Estimates for ideal, clean interfaces

crystal, functional, remark, result
P-3m1 Ni2In3(01-11) on Fm-3m TiC(100), surrogate r2SCAN+rVV10, -, work of interfacial separation 2.37 J/m²
wurtzite CuI(10-10) on top of BaS3(001), surrogate r2SCAN+rVV10, -, work of interfacial separation 0.31 J/m²
Pt(111) on top of NbC(100), surrogate r2SCAN+rVV10, -, work of interfacial separation 3.22 J/m²
InAs(110) on top of B6As(10-11), surrogate r2SCAN+rVV10, -, work of interfacial separation 1.97 J/m²
P63/mmc Ti2AlN(0001) on 6H SiC(0001)B, surrogate r2SCAN+rVV10, this method failed a lab check: work of separation, work of interfacial separation 6.21 J/m²
ZrTe2(0001) on top of ZrB2(11-20), surrogate r2SCAN+rVV10, -, work of interfacial separation 1.03 J/m²
I41/amd Mo2N(101) on Fm-3m RbI(110), surrogate r2SCAN+rVV10, this method failed a lab check: work of separation, work of interfacial separation 0.48 J/m²
TiAl(101) on Nb2C(0001) (anti-CdI2 structure), surrogate r2SCAN+rVV10, "this method has passed no lab check, and failed one on pairs that react", work of separation (WoS) 4.33 J/m²